Surrogate-model predictions

Formula & Theory & Remark & Result \\
\hline
vanadium dihydride (111)/barium iodide (001) & ML-estimated r²SCAN+rVV10 & this method failed a lab check: work of separation & ideal work of separation (W$_{sep}$) 0.37 J m⁻² \\
yttrium dihydride (111)/zinc chloride (100) & ML-estimated r²SCAN+rVV10 & this method failed a lab check: work of separation & ideal work of separation (W$_{sep}$) 1.26 J m⁻² \\
Sr$_{3}$BiN (100)/cadmium cyanamide (01$\bar{1}$2) & ML-estimated r²SCAN+rVV10 & - & ideal work of separation (W$_{sep}$) 0.99 J m⁻² \\
TbZn (100)/magnesium aluminate (100) & ML-estimated r²SCAN+rVV10 & this method failed a lab check: work of separation & ideal work of separation (W$_{sep}$) 2.67 J m⁻² \\
indium monotelluride (100)/boron arsenide (100) & ML-estimated r²SCAN+rVV10 & this method failed a lab check: work of separation & ideal work of separation (W$_{sep}$) 0.88 J m⁻² \\
P63/mmc WSe2(0001) on P-421m AgYTe2(100) & ML-estimated r²SCAN+rVV10 & - & ideal work of separation (W$_{sep}$) 0.22 J m⁻² \\
LuPd (110)/monoclinic alumina (100) & ML-estimated r²SCAN+rVV10 & this method failed a lab check: work of separation & ideal work of separation (W$_{sep}$) 0.91 J m⁻² \\
tantalum (110)–tungsten disilicide (110) (molybdenum disilicide type) interface & ML-estimated r²SCAN+rVV10 & this method has passed no lab check, and failed one on pairs that react & separation work 4.96 J m⁻² \\
Fm-3m Ag(110) on Pnma Nb2C(201) & ML-estimated r²SCAN+rVV10 & - & ideal work of separation (W$_{sep}$) 2.62 J m⁻² \\
Cmcm TiSi2(010) on P4/nmm LaSF(001) & ML-estimated r²SCAN+rVV10 & this method failed a lab check: work of separation & ideal work of separation (W$_{sep}$) 1.25 J m⁻² \\
C2 Ni5Ge3(100) on Fm-3m Ca(111) & ML-estimated r²SCAN+rVV10 & - & ideal work of separation (W$_{sep}$) 2.49 J m⁻² \\
P63/mmc K3Bi(10-11) on R-3m Tl2O(0001) & ML-estimated r²SCAN+rVV10 & - & ideal work of separation (W$_{sep}$) 0.43 J m⁻² \\
tungsten diphosphide (021)/ZrMo$_{2}$ (110) & ML-estimated r²SCAN+rVV10 & - & ideal work of separation (W$_{sep}$) 4.43 J m⁻² \\
Y$_{4}$C$_{5}$ (010)/actinium dihydride (111) & ML-estimated r²SCAN+rVV10 & - & ideal work of separation (W$_{sep}$) 1.76 J m⁻² \\
tantalum disilicide (10$\bar{1}$1)/NaErS$_{2}$ (10$\bar{1}$1) & ML-estimated r²SCAN+rVV10 & this method failed a lab check: work of separation & ideal work of separation (W$_{sep}$) 1.21 J m⁻² \\
Nb$_{3}$S$_{4}$ (11$\bar{2}$0)/CoGa (110) & ML-estimated r²SCAN+rVV10 & - & ideal work of separation (W$_{sep}$) 1.2 J m⁻² \\
Pd$_{2}$B (010)/TbZn (100) & ML-estimated r²SCAN+rVV10 & - & ideal work of separation (W$_{sep}$) 3.38 J m⁻² \\
Zr$_{5}$Te$_{4}$ (110)/potassium peroxide (110) & ML-estimated r²SCAN+rVV10 & this method failed a lab check: work of separation & ideal work of separation (W$_{sep}$) 0.75 J m⁻² \\
krypton difluoride (101)/copper niobium sulfide (100) & ML-estimated r²SCAN+rVV10 & - & ideal work of separation (W$_{sep}$) 0.65 J m⁻² \\
barium stannate (110)/Ba$_{3}$W$_{2}$O$_{9}$ (01$\bar{1}$2) & ML-estimated r²SCAN+rVV10 & - & ideal work of separation (W$_{sep}$) 1.12 J m⁻² \\
InGaN$_{2}$ (010) [wurtzite (10-10)]/silica (001) (I$\bar{4}$2d) & ML-estimated r²SCAN+rVV10 & - & ideal work of separation (W$_{sep}$) 1.66 J m⁻² \\
molybdenum diphosphide (111)/magnesium germanide (111) & ML-estimated r²SCAN+rVV10 & this method failed a lab check: work of separation & ideal work of separation (W$_{sep}$) 1.29 J m⁻² \\
ZrGeTe$_{4}$ (010)/cadmium tin phosphide (100) & ML-estimated r²SCAN+rVV10 & - & ideal work of separation (W$_{sep}$) 0.43 J m⁻² \\
ruthenium aluminide (110)–cadmium fluoride (111) (fluorite type) interface & ML-estimated r²SCAN+rVV10 & this method failed a lab check: a work of adhesion's change between two substrates & separation work 1.1 J m⁻² \\
Cmcm HfTe5(010) on I4/mmm Y2BiO2(101) & ML-estimated r²SCAN+rVV10 & - & ideal work of separation (W$_{sep}$) 0.82 J m⁻² \\
Hf$_{5}$Te$_{4}$ (110)/LaRu$_{2}$ (110) & ML-estimated r²SCAN+rVV10 & - & ideal work of separation (W$_{sep}$) 2.71 J m⁻² \\
barium stannate (110)/dysprosium chloride (010) & ML-estimated r²SCAN+rVV10 & - & ideal work of separation (W$_{sep}$) 0.39 J m⁻² \\
Pd$_{2}$B (110)/V$_{3}$Sn (110) & ML-estimated r²SCAN+rVV10 & - & ideal work of separation (W$_{sep}$) 4.31 J m⁻² \\
indium oxide (110)/cubic hafnium oxide (110) & ML-estimated r²SCAN+rVV10 & - & ideal work of separation (W$_{sep}$) 2.98 J m⁻² \\
cubic cadmium selenide (100)/cobalt(II) oxide (100) & ML-estimated r²SCAN+rVV10 & - & ideal work of separation (W$_{sep}$) 0.9 J m⁻² \\
Cu$_{3}$Au (111)/titanium nitride (100) & ML-estimated r²SCAN+rVV10 & - & ideal work of separation (W$_{sep}$) 1.68 J m⁻² \\
NbIr$_{3}$ (100)/strontium sulfide (100) & ML-estimated r²SCAN+rVV10 & this method failed a lab check: work of separation & ideal work of separation (W$_{sep}$) 1.55 J m⁻² \\